Estimates for ideal, clean interfaces

* NiSb (10-10) [P6₃/mmc]/Cu₃Ge (100) [Pmmn] stack: ML-estimated r2SCAN+rVV10 interfacial work of separation 1.45 J/m^2
* P63/mmc Tm(10-10) on P63/mmc Mg(10-11): ML-estimated r2SCAN+rVV10 interfacial work of separation 1.83 J/m^2
* Ni₃Sn₄ (001) [C2/m]/Ag₂SO₄ (011) [Fddd] stack: ML-estimated r2SCAN+rVV10 (remark: this method failed a lab check: work of separation) interfacial work of separation 1.17 J/m^2
* P42/mnm IrO2(110) on Pm-3m ScPd3(100): ML-estimated r2SCAN+rVV10 interfacial work of separation 3.82 J/m^2